| formula | space group | theory | highest figure of merit for piezoelectric energy harvesting [GPa] |
|---|---|---|---|
| rhombohedral AgAlP₂Se₆ | R3, no. 146 | ML-r2SCAN+rVV10 and r2SCAN | 0.21 |
| BaCdSiO4 | Ama2 | ML-DFT (r2SCAN) | 3.04 |
| tetragonal Ba₃CrSbO₇ | I4mm, no. 107 | ML-r2SCAN+U and HSE06 | 1.00 |
| orthorhombic Cs₄Zn₂PbSn | Amm2, no. 38 | ML-DFT (r2SCAN) | 0.05 |
| monoclinic RbPt₂WSe₂S₃ | Pc, no. 7 | ML-DFT (r2SCAN) | 0.29 |
| orthorhombic Cu₂ZrF₈ | I222, no. 23 | ML-r2SCAN and HSE06 | 0.24 |
| rhombohedral Hg₃In₂Se₆ | R3, no. 146 | ML-r2SCAN+rVV10 and r2SCAN | 0.98 |
| MgGaAlSe4 | I-4 | ML-r2SCAN+rVV10 and r2SCAN | 0.50 |
| Hf3S3N2 | Cmc21 | ML-DFT (r2SCAN) | 0.48 |
| monoclinic BaTeO₃ | P2₁, no. 4 | ML-DFT (r2SCAN) | 1.03 |
| trigonal LaCoScO₆ | P312, no. 149 | ML-r2SCAN+U and HSE06 | 1.89 |
| cubic ordered In₀.₇₅Al₀.₂₅P | P4̄3m, no. 215 | ML-DFT (r2SCAN) | 0.00 |
| LiCrAs2O7 | C2 | ML-r2SCAN+U and HSE06 | 4.66 |
| Gd3NiAlTe7 | P63 | ML-r2SCAN and HSE06 | 1.03 |
| monoclinic Sc₃Lu₁₃O₂₄ | C2, no. 5 | ML-r2SCAN and HSE06 | 0.00 |
| GaGe3TeAsS7 | Fdd2 | ML-r2SCAN+rVV10 and r2SCAN | 0.92 |